Properties predicted by machine learning for real and hypothetical materials (not calculations).

[ML-r²SCAN] orthorhombic Cs4Rb4FeRuO10 [Cmce]: hole mass = 18.9 m_e
[ML-r²SCAN] Ag3AlS3 [P21/c]: hole mass = 1.27 m_e
[ML-r²SCAN] monoclinic KRb2P3O9 [Cm]: hole mass = 20.1 m_e
[ML-r²SCAN+rVV10] RbLa2CuSe4 [Cmcm]: hole mass = 1.56 m_e
[ML-r²SCAN+rVV10] triclinic MgIn2O4 [P-1]: hole mass = 4.0 m_e
[ML-r²SCAN] monoclinic Li4Ca2MgTi2N6 [C2/m]: hole mass = 1.10 m_e
[ML-r²SCAN+rVV10] hexagonal Ba2B4Se13 [P6_3/m]: hole mass = 1.90 m_e
[ML-r²SCAN+U] rhombohedral BaBi2Co2O8 [R-3]: hole mass = 4.1 m_e
[ML-r²SCAN+rVV10, without spin-orbit coupling, averaged at 300 K, over all directions] tetragonal K5HI4 [P4/m]: mean hole mass = 6.4 mₑ
[ML-r²SCAN+rVV10] triclinic Ba6SbAsPN [P-1]: hole mass = 1.17 m_e
[ML-r²SCAN] orthorhombic Rb2Ni3Se4 [Fmmm]: hole mass = 1.88 m_e
[ML-r²SCAN+rVV10] triclinic Na(C4H6N8)(N3)2 [P-1]: hole mass = 13.0 m_e
[ML-r²SCAN] monoclinic Sr5Cr2N6 [C2/c]: hole mass = 3.7 m_e
[ML-r²SCAN+U] monoclinic Na2Cr3GeBiPdO11 [C2/m]: hole mass = 7.4 m_e
[ML-r²SCAN+rVV10] monoclinic Li2Al2W3TeO16 [Pc]: hole mass = 4.2 m_e
[ML-r²SCAN] Rb2BaSi2Te2O12 [R-3]: hole mass = 6.6 m_e